# Predictions of a model fitted to DFT (not first-principles results)

- HgTe2O2F10 (No. 15): ML-r²SCAN+rVV10 effective mass (holes) 8.0 m_0
- ZrOF2 (P21): ML-DFT (r2SCAN) effective mass (holes) 3.9 m_0
- AgInI4 (C2/c): ML-DFT (r2SCAN) effective mass (holes) 1.62 m_0
- NiMoON2 (P1): ML-DFT (r2SCAN) effective mass (holes) 1.90 m_0
- YNaS2 (P3m1): ML-DFT (r2SCAN) effective mass (holes) 1.18 m_0
- Cu2Nb4O11 (No. 15): ML-r²SCAN+U effective mass (holes) 4.8 m_0
- C14H14CuICl2O2 (No. 7): ML-r²SCAN+rVV10 effective mass (holes) 10.0 m_0
- K2PbZrS4 (No. 10): ML-r²SCAN+rVV10 effective mass (holes) 0.47 m_0
- LiMg14AlO16 (No. 47): ML-DFT (r2SCAN) effective mass (holes) 2.31 m_0
- AgH2Br4 (No. 2): ML-r²SCAN+rVV10 effective mass (holes) 2.04 m_0
- Sr5Sn2As6 (No. 55): ML-r²SCAN+rVV10 effective mass (holes) 0.47 m_0
- Na26InNb7O32 (P1): ML-DFT (r2SCAN) effective mass (holes) 27.0 m_0